{"formula": "Sn5Ge5Te5Se3S2", "sg": "Cm", "xc": "ML-r²SCAN", "κ_L (avg., isotopically pure, 300 K, r2SCAN-BTE) [W/(m K)]": 1.14}
{"formula": "Na2CaSbH", "sg": "P4/mmm", "xc": "ML-r²SCAN", "electron band mass [m₀]": 0.37}
{"formula": "palladium sulfide Pd3S4", "sg": "Fd-3m", "case": "(100) slab", "xc": "ML-RPBE", "DFT-RPBE CO adsorption energy [eV]": -0.48}
{"formula": "glassy Ba–C–H (56 at.% Ba, 33 at.% C and 11 at.% H, density 2.841 g/cm³)", "xc": "ML-r²SCAN", "remark": "a learned potential made the glass", "total dielectric constant (electronic + ionic)": 15.8}
{"formula": "Sc6As3SeS2", "sg": "C2/m", "xc": "ML-r²SCAN", "estimated band-gap energy [eV]": 0.00}
{"formula": "AgBi2Sb2O10", "sg": "R3m", "xc": "ML-r²SCAN", "intrinsic resistivity at 300 K [uOhm cm]": 70}
{"formula": "Ta4H2Ru7C3", "sg": "P3m1", "xc": "ML-LDA", "estimated band-gap energy [eV]": 0.00}
{"formula": "P3121 GeO2 (10-10)/Fd-3m MgAl2O4 (111), lattice match 3", "xc": "ML-r2SCAN+rVV10 with HSE06 band edges", "valence band offset E_v(GeO2) − E_v(MgAl2O4) [eV]": -0.83}
{"formula": "PuBO3", "sg": "P21/m", "case": "migration of the B interstitial, ion charge: 1, path: the easiest", "xc": "ML-HSE06 on a learned potential's paths", "diffusion barrier [eV]": 1.00}
{"formula": "Fm-3m CoSi2 (111)/R-3c GaF3 (0001)", "xc": "ML-r2SCAN+rVV10 with HSE06 band edges", "remark": "this method failed a lab check", "φ_Bn [eV]": 1.77}
{"formula": "amorphous As56La44 oxide", "xc": "an ML model of a learned potential", "mass density [g/cm³]": 4.93}
{"formula": "Sb8GeSe3S3", "sg": "R-3m", "xc": "ML-HSE", "estimated band-gap energy [eV]": 0.00}
{"formula": "R-3m NaYS2(0001) on Fm-3m MgS(100)", "xc": "ML-r2SCAN+rVV10", "remark": "this method failed a lab check", "work of separation (WoS) [J/m2]": 0.30}
{"formula": "CaSn5O11", "sg": "Pba2", "xc": "ML-r²SCAN", "formation energy from the elements [eV/atom]": -2.03}
{"formula": "magnesium barium bromide MgBaBr4", "sg": "R-3m", "xc": "ML-r2SCAN+rVV10", "electron band mass [m₀]": 0.41}
{"formula": "ScTi3BrCl(110) slab", "sg": "Cm", "xc": "an ML model of the study of adsorption in HSE06 (starting from r2SCAN's structures)", "Cl adsorption energy (HSE06) [eV]": -2.28}
{"formula": "potassium lithium tungsten chloride KLiWCl6", "sg": "Fdd2", "xc": "ML-r2SCAN+U", "electron band mass [m₀]": 6.9}
{"formula": "BiSb3Se6", "sg": "Cm", "case": "V_{Sb}", "xc": "ML-r2SCAN+rVV10 with HSE06 band edges", "remark": "further charges may be stable", "trap level E_t − E_v (0/-1) [eV]": 0.00}
{"formula": "barium niobium vanadium oxide Ba4Nb7VO14", "sg": "P21/m", "xc": "ML-r²SCAN", "formation energy from the elements [eV/atom]": -2.75}
{"formula": "(Ta,Ca)O_x-inserted amorphous SiO2/HfO2 (inserted cations: 75% Ta, 25% Ca)", "xc": "ML-r²SCAN", "remark": "a learned potential made the glass; this method failed a lab check; the HfO2 is largely crystalline", "ΔVt [V]": -0.316}
{"formula": "Y3CuGeS7", "sg": "R-3", "case": "P_{S}", "xc": "an ML model of the study of a defect (r2SCAN, against HSE06's band edges)", "remark": "further charges may be stable", "defect formation energy at mid-gap under the most favorable growth conditions [eV]": 1.85}
{"formula": "barium strontium telluride Ba2SrTe3", "sg": "Fddd", "case": "(102) slab", "xc": "ML-r²SCAN", "E_surf [J/m2]": 0.33}
{"formula": "strontium ruthenium sulfide Sr3RuS6", "sg": "R-3", "xc": "ML-HSE", "estimated band-gap energy [eV]": 0.11}
{"formula": "Fm-3m LaS (100)/C2/m HgCdO2 (100) junction", "xc": "ML-r2SCAN+rVV10", "remark": "this method failed a lab check", "work of separation (WoS) [J/m2]": 2.46}
{"formula": "P63/mmc Zn (0001)/Pnma SnS (100)", "xc": "ML-r2SCAN+rVV10 with HSE06 band edges", "remark": "this method failed a lab check", "φ_Bn [eV]": 0.42}
{"formula": "intermetallic Ti4ZnAl3", "sg": "P4/mmm", "xc": "ML-r²SCAN", "ω_p [eV]": 3.83}
{"formula": "amorphous Si77La19Al4 oxynitride with 19% N", "xc": "ML-r2SCAN with HSE06's shift", "remark": "a learned potential made the glass; this method failed a lab check", "estimated Tauc-plot optical bandgap [eV]": 5.49}
{"formula": "Ag2HgGeSeS3", "sg": "Pc", "xc": "ML-HSE", "estimated band-gap energy [eV]": 1.39}
{"formula": "I4/mmm In (101)/F-43m SiC (110), lattice match 4", "xc": "ML-r2SCAN+rVV10 with HSE06 band edges", "remark": "this method failed a lab check", "φ_Bn [eV]": 0.62}
{"formula": "lanthanum aluminate", "sg": "Cm", "xc": "ML-HSE", "clamped-ion dielectric permittivity ε(∞)": 4.07}
{"formula": "Rh (111) contact to ML WSSe (S side down)", "xc": "ML-r2SCAN+rVV10", "rigid work of separation [J/m2]": 1.43}
{"formula": "glassy gallium tantalum oxide (Ta/(Ga+Ta) = 0.21)", "xc": "ML-r2SCAN+rVV10", "remark": "a learned potential made the glass", "ΔE_f [eV/atom]": -2.27}